Predictions of a model fitted to DFT for possibly hypothetical materials (not simulated directly):

compound; symmetry; case; method; result
CrMnRuGe; F-43m; -; ML-r2SCAN; resistivity times mean free path 16 ×10⁻¹⁶ Ω m²
CdP₂; P4₃2₁2, no. 96; vanadium at the P position; ML-r2SCAN, against HSE06's band edges; defect's deepest level, from the nearer band edge 0.8 eV